Output of a DFT surrogate:

ML-r²SCAN run on Li3MoO3F3 (space group R3) finished: largest longitudinal piezoelectric stress constant = 0.87 C/m²
ML-r2SCAN+rVV10 run on NaBr(100)/InP(110) finished: interface dipole = -0.89 eV
ML-r2SCAN + SOC run on Na2MgSe2 (space group Ibam) finished: linear spin-splitting coefficient of the conduction band = 0.0000 eV Å
ML-r²SCAN run on Co2Sb2SiP (space group P4mm) finished: K = 129 GPa
ML-r2SCAN+U run on YTlV4Cu6O16 (space group C2/c) finished: energy separation to the next valence band of the same spin = 0.002 eV
ML-r2SCAN shifted to the HSE06 gap run on TlCsSO4 (space group P63) finished: photovoltaic efficiency limit of a 0.5 μm film from direct optical transitions = 0.0 %
ML-r2SCAN shifted to the HSE06 gap run on LiAl5Se8 (space group C2) finished: photovoltaic efficiency limit of a 0.5 μm film from direct optical transitions = 1.9 %
ML-r2SCAN+U run on BaTbZn2O5 (space group P42/mcm) finished: compressional wave velocity = 5.40 km s⁻¹